Output of a DFT surrogate for possibly hypothetical materials (not simulated directly)

monolayer Bi2Te3 on Zn(10-10) by ML-r²SCAN+rVV10 → unrelaxed separation energy per unit area 0.4 J m-2
monolayer Sb2Te3 on TiTe2 by ML-r²SCAN+rVV10 → unrelaxed separation energy per unit area 0.3 J m-2
monolayer PdSe2 on 1T-TaS2 by ML-r²SCAN+rVV10 → unrelaxed separation energy per unit area 0.3 J m-2
PtS2 monolayer/1T-TaS2 by ML-r²SCAN+rVV10 → unrelaxed separation energy per unit area 0.3 J m-2
monolayer BiOBr on IrTe2 by ML-r²SCAN+rVV10 → unrelaxed separation energy per unit area 0.2 J m-2
InSe monolayer/IrTe2 by ML-r²SCAN+rVV10 → unrelaxed separation energy per unit area 0.3 J m-2
monolayer MoTe2 on TiS2 by ML-r²SCAN+rVV10 → unrelaxed separation energy per unit area 0.3 J m-2
α-In2Se3 monolayer (octahedral In down)/Hf (0001) by ML-r²SCAN+rVV10 → unrelaxed separation energy per unit area 6.1 J m-2
WSe2 monolayer/IrO2 (110) by ML-r²SCAN+rVV10 → unrelaxed separation energy per unit area 0.5 J m-2
monolayer WSSe (Se side down) on HfN(100) by ML-r²SCAN+rVV10 → unrelaxed separation energy per unit area 1.0 J m-2
MoSSe monolayer (S side down)/TiN (100) by ML-r²SCAN+rVV10 → unrelaxed separation energy per unit area 0.8 J m-2
PtSe2 monolayer/PtTe by ML-r²SCAN+rVV10 → unrelaxed separation energy per unit area 0.4 J m-2
monolayer HfSe2 on ZrSiS by ML-r²SCAN+rVV10 → unrelaxed separation energy per unit area 0.3 J m-2
HfS2 monolayer/Ta2Se by ML-r²SCAN+rVV10 → unrelaxed separation energy per unit area 0.4 J m-2
arsenene monolayer/PtTe by ML-r²SCAN+rVV10 → unrelaxed separation energy per unit area 0.3 J m-2
InSe monolayer/Ru (10-11) by ML-r²SCAN+rVV10 → unrelaxed separation energy per unit area 3.6 J m-2
MoSe2 monolayer/Ag (110) by ML-r²SCAN+rVV10 → unrelaxed separation energy per unit area 0.8 J m-2
monolayer HfS2 on HfTe2 by ML-r²SCAN+rVV10 → unrelaxed separation energy per unit area 0.2 J m-2
HfS2 monolayer/NbN (100) by ML-r²SCAN+rVV10 → unrelaxed separation energy per unit area 1.5 J m-2
arsenene monolayer/Mo (111) by ML-r²SCAN+rVV10 → unrelaxed separation energy per unit area 4.4 J m-2
WSe2 monolayer/Cu (111) by ML-r²SCAN+rVV10 → unrelaxed separation energy per unit area 0.8 J m-2
HfSe2 monolayer/Zn (10-10) by ML-r²SCAN+rVV10 → unrelaxed separation energy per unit area 0.4 J m-2
GeSe monolayer/RuAl (110) by ML-r²SCAN+rVV10 → unrelaxed separation energy per unit area 3.1 J m-2
HfS2 monolayer/WSi2 (110) by ML-r²SCAN+rVV10 → unrelaxed separation energy per unit area 0.8 J m-2
α-In2Se3 monolayer (tetrahedral In down)/Ir (111) by ML-r²SCAN+rVV10 → unrelaxed separation energy per unit area 0.9 J m-2
SnSe monolayer/TiN (100) by ML-r²SCAN+rVV10 → unrelaxed separation energy per unit area 0.8 J m-2
Bi2Se3 monolayer/Pb (110) by ML-r²SCAN+rVV10 → unrelaxed separation energy per unit area 0.5 J m-2
GaSe monolayer/Sb (01-12) by ML-r²SCAN+rVV10 → unrelaxed separation energy per unit area 0.3 J m-2
GaS monolayer/NiSi2 (111) by ML-r²SCAN+rVV10 → unrelaxed separation energy per unit area 0.3 J m-2
α-In2Se3 monolayer (octahedral In down)/TaN (110) by ML-r²SCAN+rVV10 → unrelaxed separation energy per unit area 4.5 J m-2
Sb2Te3 monolayer/Td-WTe2 by ML-r²SCAN+rVV10 → unrelaxed separation energy per unit area 0.3 J m-2
phosphorene monolayer/Mo (100) by ML-r²SCAN+rVV10 → unrelaxed separation energy per unit area 6.3 J m-2